Predictions of a model fitted to DFT (not simulated directly):

crystal	symmetry	system	functional	result
Cs$_4$CaBr$_6$ (cesium calcium bromide)	#167	at 300 K	ML-r2SCAN+rVV10	isotopically pure lattice thermal conductivity 0.4 W/(m K)
Ba$_4$YLuSb$_2$O$_{12}$	#2	at 300 K	ML-r²SCAN	isotopically pure lattice thermal conductivity 2.1 W/(m K)
Ca$_5$Sb$_2$Te$_3$PbS$_6$	#35	-	ML-r²SCAN	mean lattice thermal conductivity with one isotope of each element at 300 K by the Boltzmann equation in r2SCAN 1.3 W/(m K)
Cs$_2$LiYF$_6$ (cesium lithium yttrium fluoride)	#1	at 300 K	ML-r²SCAN	isotopically pure lattice thermal conductivity 0.7 W/(m K)
LaKO2	R-3m	-	ML-r²SCAN	mean lattice thermal conductivity with one isotope of each element at 300 K by the Boltzmann equation in r2SCAN 5 W/(m K)
NaLuMg6Se8	R3m	-	ML-r²SCAN	mean lattice thermal conductivity with one isotope of each element at 300 K by the Boltzmann equation in r2SCAN 8 W/(m K)
FrRbMgZn$_3$S$_5$	#11	at 300 K	ML-r2SCAN+rVV10	isotopically pure lattice thermal conductivity 1.1 W/(m K)
SrBi$_4$Ti$_2$Sn$_2$O$_{15}$	#36	temperature: 300	ML-r²SCAN	mean lattice thermal conductivity with one isotope of each element at 300 K by the Boltzmann equation in r2SCAN 1.2 W/(m K)